Estimates, from a fitted model

For each compound: ML-estimated heat of formation [eV atom⁻¹]; ML-estimated total thermal conductivity [W/(cm K)]
Tl(AgS)2 = -0.19 0.0418
LuMg2 = -0.09 0.254
Al5LaO9 = -3.53 0.0387
Ca(BiS2)2 (Pnma) = -0.88 0.0085
Rb0.78K1.22TeBr6 = -1.13 0.00421
CsO8TaV2 = -2.63 0.0226
CoPd2 = -0.04 0.83
AgGaHgTe3 = -0.25 0.0063
ClLuO7Tc3 = -2.11 0.0385
MoO4 = -1.35 0.0325
Rb3N = 0.08 0.0126
CdCl6Cs4 = -2.08 0.00460
B7K3O12 = -2.65 0.0369
B3.7998Sc0.4222Se = -0.49 0.150
As2FeO6 = -1.52 0.084
Rh24Y5 = -0.29 0.289
DyO3Tb = -3.86 0.0232
N6Pd2 = 0.64 0.207
CuF4Fe = -2.16 0.0284
Na3Si4 = -0.06 0.0232
BiS0.04Se0.96I = -0.36 0.0063
Ga3Mo = -0.19 0.0455
Br9GdNd2 = -2.23 0.0064
AuGe4 = 0.05 0.187